K0.94Ti0.55Ni0.45O2 has an ML-estimated linear thermal expansion coefficient of approximately 9.6 10⁻⁶ K⁻¹.